Estimated by a model fitted to DFT

ML-estimated HSE06 predicts that the Ga-on-C substitution directly beside the F-on-C substitution in 4H-SiC (remark: shallow levels aren't counted) has a transition level above valence band (+1/0) of 1.38 eV.
ML-HSE06 gives the nearest-neighbour configuration of Ga occupying one O site and one Cd atom in place of a host Zr atom in monoclinic ZrO2 (P21/c) (remark: shallow levels aren't counted) a transition level above valence band (+3/+1) of 2.44 eV.
estimated HSE06 gives Fe on Al's site next to Fe on Al's site in corundum (Al2O3) (remark: shallow levels aren't counted) a 0/-1 ionization level above the VBM of 4.16 eV.
ML-estimated HSE06 gives a complex of a Fe atom occupying a Ga site and Ta in place of one Ga atom in beta-Ga2O3 (C2/m) (remark: shallow levels aren't counted) a location of ε(+2/+1) above the valence band edge of 2.85 eV.
ML-predicted HSE06 predicts that an extra C atom between lattice sites directly beside an interstitial Co atom in diamond cubic Si (Fd-3m) (remark: shallow levels aren't counted) has an energy of the 0/-1 transition above the valence band top of 0.87 eV.
ML-predicted HSE06 predicts that La on Hf's site next to interstitial Mn in baddeleyite-type HfO2 (remark: shallow levels aren't counted) has a thermodynamic 0/-1 level above the valence band of 3.71 eV.
ML-estimated HSE06 gives Ga on N's site next to Si on B's site in h-BN (P63/mmc) (remark: shallow levels aren't counted) a +3/+2 ionization level above the VBM of 0.24 eV.
ML-estimated HSE06 predicts that the C_O-P_Zr complex in HfZrO4 (Pc) (an ordered alloy) (remark: shallow levels aren't counted) has a (-1/-3) level measured from the valence band maximum of 4.96 eV.
ML-estimated HSE06 predicts that a single Sn atom replacing Si next to a single C interstitial in hafnon (HfSiO4) (remark: shallow levels aren't counted) has a 0/-1 level, VBM-referenced of 4.43 eV.
surrogate HSE06 gives Re in place of one In atom next to a Co atom at an interstitial site in zinc-blende InP (remark: shallow levels aren't counted) a transition level above valence band (+3/+2) of 0.16 eV.
surrogate HSE06 gives a complex of Na substituting for Ge and P substituting for Ge in α-quartz GeO2 (P3121) (remark: shallow levels aren't counted) a 0/-1 charge-state transition energy above the VBM of 2.44 eV.
ML-HSE06 gives the first-neighbour pair formed by Zn substituting for Mg and Nb occupying one Mg site in rock-salt MgO (remark: shallow levels aren't counted) a thermodynamic charge transition level (+3/+2) from the valence band of 2.58 eV.
surrogate HSE06 predicts that a nearest-neighbor pair of Ti at a Sn site and Ga on the Sn site in litharge-type SnO (remark: shallow levels aren't counted) has a transition level above valence band (+1/0) of 0.16 eV.
surrogate HSE06 predicts that the Na_Al-O_N pair in wurtzite AlN (remark: shallow levels aren't counted) has a location of ε(+1/0) above the valence band edge of 0.65 eV.
ML-estimated HSE06 predicts that an extra, interstitial Cu atom next to a N_i interstitial in bixbyite In2O3 (remark: shallow levels aren't counted) has a thermodynamic charge transition level (+3/+2) from the valence band of 0.94 eV.
surrogate HSE06 predicts that Re occupying one Mo site in the first coordination shell of Ti substituting for Mo in bulk 2H-MoS2 (remark: shallow levels aren't counted) has a 0/-1 level relative to the VBM of 0.21 eV.
surrogate HSE06 gives silicon in place of one lanthanum atom beside rhenium at a lanthanum site in hexagonal La2O3 (remark: shallow levels aren't counted) a +3/+2 thermodynamic level (from VBM) of 3.21 eV.
ML-HSE06 predicts that an interstitial Zn atom with H at an interstitial site as its nearest neighbour in wurtzite ZnO (remark: shallow levels aren't counted) has a thermodynamic +3/+1 level above the valence band of 2.21 eV.
ML-predicted HSE06 predicts that the first-neighbour pair formed by Si occupying one C site and a single K atom replacing C in diamond (remark: shallow levels aren't counted) has a transition level for -2/-3 relative to the VBM of 4.83 eV.
ML-predicted HSE06 gives Ti on In's site next to interstitial vanadium (V, which isn't a vacancy) in InGaZnO4 (P2/m) (an ordered alloy) (remark: shallow levels aren't counted) a trap level E_t − E_v (+/2+) of 2.54 eV.